# Properties predicted by machine learning for possibly hypothetical materials

## amorphous As47S26Se27
ML-r2SCAN with HSE06's shift results
remark: a learned potential made the glass; this method failed a lab check
predicted Tauc bandgap E_g: 1.7 eV

## Ni2Ge [P4/nmm]
ML-DFT (r2SCAN) results
ΔE_f: -0.2 eV/atom

## Mg₂Cu on AlN(0001̄)
ML-DFT (r2SCAN) results
interfacial energy: 1.5 J/m²

## LiLa2Mg3 [R-3m], (02-21) surface
ML-DFT (r2SCAN) results
E_surf: 0.8 J/m²

## VSnMg₂O₆ [P1]
ML-hybrid DFT (HSE06) results
ε_inf: 4.2

## BONH₂ [Cc], (111̄) surface plane
ML-RPBE results
DFT-RPBE CH₃ adsorption energy: 1.7 eV

## Cs₂Hf₃O₈ [Cmcm]
ML-hybrid DFT (HSE06) results
static relative permittivity: 10

## Ti₄ZrPb₅O₁₅ [Cmm2], La on the Pb site (La_{Pb})
ML-r2SCAN with HSE06 band edges results
remark: further charges may be stable
transition level ε(+/0) measured from the VBM: 3.0 eV

## Rh₃La₂SeS₉ [C2], (201̄) surface plane
ML-r2SCAN+rVV10 results
E_surf: 0.8 J/m²

## ScPaV2O8 [I-4]
ML-DFT (r2SCAN) results
hole effective mass: 5 m_e

## Al(001) on Nb2C(01−12) (anti-CdI2 structure)
ML-r2SCAN+rVV10 results
remark: this method failed a lab check
separation work: 3.4 J/m²

## CaBeSi2S6 [P1]
ML-r2SCAN+rVV10 results
predicted energy gap: 3.3 eV

## FeHoC₂ [Cmcm], (001) surface plane
ML-DFT (r2SCAN) results
E_surf: 1.8 J/m²

## Bi(0001) on Si3N4(10−10) (β-silicon nitride structure)
ML-r2SCAN+rVV10 results
remark: this method failed a lab check
separation work: 0.6 J/m²

## Nd2AlO3 [Immm], (001) surface
ML-DFT (r2SCAN) results
workfunction: 2.4 eV

## Sc₉As₂S₁₀ [Cmmm]
ML-hybrid DFT (HSE06) results
predicted energy gap: 0.0 eV